# Surrogate-model predictions for known or invented materials

Q: What does ML-r²SCAN+rVV10 give for Cs2Rb2In3BTe8 (space group Cc)?
A: The bulk modulus is 16 GPa.

Q: What does ML-r²SCAN+rVV10 give for V7WSe16F48 (space group No. 1)?
A: The bulk modulus is 20 GPa.

Task: estimate the ML-r²SCAN+rVV10 result for Ac3KGeTe3 (space group No. 221).
Answer: bulk modulus 43 GPa

Q: What does ML-r2SCAN meta-GGA give for Cu4ZrGe2 (space group No. 136)?
A: The bulk modulus is 145 GPa.

Task: estimate the ML-r2SCAN meta-GGA result for Ga3Mn3Ca6Sr2Se6O15 (space group No. 164).
Answer: bulk modulus 90 GPa

Task: estimate the ML-r2SCAN meta-GGA result for Zn5Si2IrPd6 (space group No. 121).
Answer: bulk modulus 163 GPa

Q: What does ML-r²SCAN+rVV10 give for TaSnGaS5 (space group No. 147)?
A: The bulk modulus is 33 GPa.

Task: estimate the ML-r2SCAN meta-GGA result for Ba3Sb2P4 (space group No. 9).
Answer: bulk modulus 33 GPa